Machine-learning estimates, not calculations

With surrogate HSE06 hybrid DFT, we obtain for a Zn–K defect pair (Zn_Si–K_i) in Si (silicon) (remark: shallow levels aren't counted) a transition level ε(0/-1) measured from the VBM of 0.33 eV.
Calculations on a vacancy–K defect pair (v_O–K_i) in α-alumina with ML-predicted HSE06 hybrid DFT (remark: shallow levels aren't counted) yield a transition level ε(0/-1) measured from the VBM of 7.3 eV.